1. GdB6 contact on β-Ga2O3 (100): ML-r²SCAN with HSE06 band edges (remark: this method failed a lab check; 4f levels left out) Schottky barrier to the conduction band 0.08 eV
2. Au4Al3Si [Pmm2]: ML-DFT (r2SCAN) plasma frequency 6.04 eV
3. I4/mcm Mo5Si3(100) on Pm-3m BaSnO3(100): ML-r²SCAN+rVV10 with HSE06 band edges (remark: this method failed a lab check) Schottky barrier to the conduction band -0.45 eV
4. Nb [Im-3m], dilute Ag solute: ML-DFT (r2SCAN) enthalpy of solution from the pure element 0.70 eV